A fitted model's guesses for real and hypothetical materials (not calculations):

With an ML model of a dielectric-dependent hybrid + SOC, we obtain for the CaSnO3/SrTiO3 heterojunction (substrate: SrHf0.25Ti0.75O3(001)) (remark: this method failed a lab check) a conduction band lineup (SrTiO3 measured from CaSnO3) of -0.46 eV.

With an ML model of a dielectric-dependent hybrid + SOC, we obtain for β-In0.25Ga1.75O3/β-AlIn0.25Ga0.75O3 on β-Al0.75Ga1.25O3(001) (remark: this method failed a lab check) a conduction band lineup (β-AlIn0.25Ga0.75O3 measured from β-In0.25Ga1.75O3) of 0.73 eV.

With an ML model of a dielectric-dependent hybrid + SOC, we obtain for LaSc0.75In0.25O3/CaTiO3 on KTa0.25Nb0.75O3(001) (remark: this method failed a lab check) a conduction band lineup (CaTiO3 measured from LaSc0.75In0.25O3) of -2.71 eV.

With an ML model of a dielectric-dependent hybrid + SOC, we obtain for the La0.5Bi0.5InO3/KNb0.5Sb0.5O3 heterojunction (substrate: YScO3(001)) (remark: this method failed a lab check) a conduction band lineup (KNb0.5Sb0.5O3 measured from La0.5Bi0.5InO3) of -0.54 eV.

Calculations on PbZr0.25Ti0.75O3/KTa0.25Sb0.75O3 on SrTiO3(001) with an ML model of a dielectric-dependent hybrid + SOC (remark: this method failed a lab check) yield a conduction band lineup (KTa0.25Sb0.75O3 measured from PbZr0.25Ti0.75O3) of -0.59 eV.

With an ML model of a dielectric-dependent hybrid + SOC, we obtain for the PbZr0.25Ti0.75O3/BaSnO3 heterojunction (substrate: SrTiO3(001)) (remark: this method failed a lab check) a conduction band lineup (BaSnO3 measured from PbZr0.25Ti0.75O3) of -0.32 eV.

Calculations on the PbHf0.5Ge0.5O3/LaScO3 heterojunction (substrate: BiInO3(001)) with an ML model of a dielectric-dependent hybrid + SOC (remark: this method failed a lab check) yield a conduction band lineup (LaScO3 measured from PbHf0.5Ge0.5O3) of 2.00 eV.

Calculations on the β-(Al0.125Ga0.875)2O3/β-Al1.25In0.25Ga0.5O3 heterojunction (substrate: β-Al0.75In0.5Ga0.75O3(010)) with an ML model of a dielectric-dependent hybrid + SOC (remark: this method failed a lab check) yield a conduction band lineup (β-Al1.25In0.25Ga0.5O3 measured from β-Al0.25Ga1.75O3) of 0.51 eV.

With an ML model of a dielectric-dependent hybrid + SOC, we obtain for the β-Al1.25In0.5Ga0.25O3/β-Al0.75In0.25GaO3 heterojunction (substrate: β-Ga2O3(−201)) (remark: this method failed a lab check) a conduction band lineup (β-Al0.75In0.25GaO3 measured from β-Al1.25In0.5Ga0.25O3) of -0.11 eV.

Calculations on the SrHf0.5Sn0.5O3/Sr0.5Ca0.5Zr0.25Sn0.75O3 heterojunction (substrate: KTa0.75Nb0.25O3(001)) with an ML model of a dielectric-dependent hybrid + SOC (remark: this method failed a lab check) yield a conduction band lineup (Sr0.5Ca0.5Zr0.25Sn0.75O3 measured from SrHf0.5Sn0.5O3) of -1.34 eV.

With an ML model of a dielectric-dependent hybrid + SOC, we obtain for the BaTiO3/Ba0.5Sr0.5TiO3 heterojunction (substrate: KNbO3(001)) (remark: this method failed a lab check) a conduction band lineup (Ba0.5Sr0.5TiO3 measured from BaTiO3) of 0.05 eV.

Calculations on the Sr0.5Pb0.5TiO3/PbSn0.75Ti0.25O3 heterojunction (substrate: KNbO3(001)) with an ML model of a dielectric-dependent hybrid + SOC (remark: this method failed a lab check) yield a conduction band lineup (PbSn0.75Ti0.25O3 measured from Sr0.5Pb0.5TiO3) of 0.46 eV.